V3ZnO7 (P4_32_12) by ML-HSE06 hybrid DFT => total (electronic + ionic) dielectric constant 11
TiAl(101) on top of CuAlO2(01−12) (delafossite type) by ML-r²SCAN+rVV10 with HSE06 band edges => n-type Schottky barrier height 1.7 eV
YLaAs2 (R-3m) by ML-r2SCAN meta-GGA => ΔEf -1.8 eV atom⁻¹
Na dissolved in Ta at 600 K by ML-r2SCAN meta-GGA => GB segregation free energy -1.0 eV
Hf2Zn2BaO7(001) (I4/mmm) by ML-r2SCAN meta-GGA => valence band maximum below the vacuum level 4.6 eV
Pb(001) on top of TaN(10−11) (ε-TaN structure) by ML-r²SCAN+rVV10 (remark: this method failed a lab check) => ideal work of separation 1.4 J/m2
AlRe3O12 (Ia-3) by ML-r²SCANh (remark: without LO-TO splitting) => ω_max(Γ) 1081 cm-1
amorphous SrN0.1O0.86/GaN by ML-r²SCAN with hybrid band edges (remark: a learned potential made the glass; this method failed a lab check) => electron barrier height 0.4 eV